Surrogate-model predictions

[ML-r2SCAN+rVV10] tetragonal CuAu (101)/rhombohedral NaRhO2 (10-14) interface (remark: this method failed a lab check: work of separation): ideal work of separation = 1.35 J/m^2
[ML-r2SCAN+rVV10] hexagonal NiSb (10-10)/rhombohedral RbDyO2 (10-14) interface (remark: this method failed a lab check: work of separation): ideal work of separation = 0.57 J/m^2